These notes report only estimates from a machine-learned model of what the named methods would give, not calculations or measurements. Some random noise has been added.

Density functional theory with ML-estimated HSE06 puts the pair stabilization energy (energy saved by combining two neutral defects into a neutral complex) for the C_Si substitutional defect immediately neighbouring substitutional Nb in Si at about 1.8 eV.
The ML-estimated HSE06 defect-pair binding energy for the Ba-on-Si substitution next to S at an interstitial site in silicon (remark: all defects neutral) is 2.50 eV.
Estimated neutral-pair binding energy for the Zn interstitial immediately neighbouring the Si vacancy in SiGe (ML-estimated HSE06): 4.1 eV.
The short answer is that the ML-estimated HSE06 neutral complex binding energy for an extra S atom between lattice sites paired with Zn occupying one Ge site at nearest-neighbour distance in SiGe is about 1.5 eV.
